Estimated by a model fitted to DFT

Task: estimate the ML-r²SCAN+rVV10 result for a film of fluorite-type NiSi₂(111) on γ′-Cu₃Al(100).
Answer: separation work 2.5 J/m^2

Q: What does ML-r²SCAN+rVV10 give for a film of cubic LiZn(110) on fluorite-type NiSi₂(110)?
A: The separation work is 2.2 J/m^2.

Q: What does ML-r²SCAN+rVV10 give for a film of C40 NbGe₂(0001) on monoclinic Pd₅B₂(100)?
A: The separation work is 3.2 J/m^2.

Q: What does ML-r²SCAN+rVV10 give for I4/mmm Gd2BiO2(101) on Fd-3m HfW2(110)?
A: The separation work is 3 J/m^2.